Approximate values from a learned model for materials that may not exist (not simulated directly).

Compound & Space group & System & Functional & Result \\
\hline
monoclinic BiScO$_{4}$ & P2/c, #13 & neutral vacant O site & ML-r2SCAN & vacancy-induced change in total magnetic moment 0.002 μ_B \\
orthorhombic PdVSb & Pmmn, #59 & - & ML-r2SCAN & imaginary part of the interband dielectric function at 1 eV 25.4 \\
orthorhombic ordered SrSi$_{1.75}$Ge$_{0.25}$O$_{6}$ & Pmmm, #47 & - & ML-r2SCAN & Poisson's ratio 0.286 \\
cubic LiScAuAl & F-43m, #216 & - & ML-r2SCAN + spin-orbit coupling & valence-band spin-splitting coefficient α 0.2545 eV Å \\